Surrogate-model predictions

ML-r2SCAN+rVV10 predicts that F-43m NbRuSb(100) on P3121 Te(10-10) has a work of separation of 1.87 J/m².